amorphous La73Ti17Y10 oxide by ML-r²SCAN with HSE06's shift (remark: a learned potential made the glass; this method failed a lab check) -> predicted Tauc gap 4.69 eV
amorphous Al54Sb31W15 oxide by ML-r²SCAN with HSE06's shift (remark: a learned potential made the glass; this method failed a lab check) -> predicted Tauc gap 4.11 eV